Estimates for ideal, clean interfaces

{"compound": "Pnma LaCrO3 (100) covered by I4mm BaSrTi2O6 (100) [perovskite (110)]", "method": "ML-r²SCAN+rVV10", "ideal work of separation (W_sep) [J/m²]": 3.05}
{"compound": "Fd-3m LiGa (100) covered by I4/mmm MoSi2 (001)", "method": "ML-r²SCAN+rVV10", "ideal work of separation (W_sep) [J/m²]": 2.24}